Estimates for ideal, clean interfaces

When a CuAu (101) coating on Fe2P-structured Pd2Si (11−21) is calculated with ML-estimated r2SCAN+rVV10 (remark: this method has passed no lab check, and failed one on pairs that react), the reversible work per unit area to separate the interface into two free surfaces is 2.66 J/m^2.

When P6/mmm YCu5(0001) on P6/mmm LaCu2(10-10) is calculated with ML-estimated r2SCAN+rVV10, the work per unit area to separate the interface into two free surfaces is 2.95 J/m^2.

We ran ML-estimated r2SCAN+rVV10 on a R-3m RbSmS2 (10-14)/P21 Te2O5 (100) junction and found that its work per unit area to separate the interface into two free surfaces is 1.05 J/m^2.

We ran ML-estimated r2SCAN+rVV10 on P-6m2 MoC(10-10) on F-43m ZnSe(110) (remark: this method failed a lab check: work of separation) and found that its work per unit area to separate the interface into two free surfaces is 0.96 J/m^2.

We ran ML-estimated r2SCAN+rVV10 on an I4/mmm HfH2 (101)/F-43m ZnTe (110) junction (remark: this method failed a lab check: work of separation) and found that its work per unit area to separate the interface into two free surfaces is 0.88 J/m^2.

We ran ML-estimated r2SCAN+rVV10 on a Fe (110) coating on B-terminated rhenium diboride-structured ReB2 (0001) (remark: this method has passed no lab check, and failed one on pairs that react) and found that its reversible work per unit area to separate the interface into two free surfaces is 4.79 J/m^2.

When a Ni (111) coating on rock salt-structured KBr (001) is calculated with ML-estimated r2SCAN+rVV10 (remark: this method failed a lab check: a work of adhesion's change between two substrates), the reversible work per unit area to separate the interface into two free surfaces is 0.47 J/m^2.

We ran ML-estimated r2SCAN+rVV10 on a Pt (001) coating on In2O3 (01−12) (corundum type) (remark: this method failed a lab check: a work of adhesion's change between two substrates) and found that its reversible work per unit area to separate the interface into two free surfaces is 2.15 J/m^2.

We ran ML-estimated r2SCAN+rVV10 on a Ccce AuSn4 (110)/P-3m1 BaMg2Sb2 (10-11) junction (remark: this method failed a lab check: work of separation) and found that its work per unit area to separate the interface into two free surfaces is 0.71 J/m^2.

We ran ML-estimated r2SCAN+rVV10 on a Pm-3m RuAl (110)/Im-3m Li (100) junction and found that its work per unit area to separate the interface into two free surfaces is 2.19 J/m^2.

We ran ML-estimated r2SCAN+rVV10 on a Pm-3m Cu3Au (100)/P42/nmc ZrO2 (001) junction (remark: this method failed a lab check: work of separation) and found that its work per unit area to separate the interface into two free surfaces is 1.23 J/m^2.

When P63/mmc CaIn2P2(0001) on P2/c ZnWO4(010) is calculated with ML-estimated r2SCAN+rVV10, the work per unit area to separate the interface into two free surfaces is 1.01 J/m^2.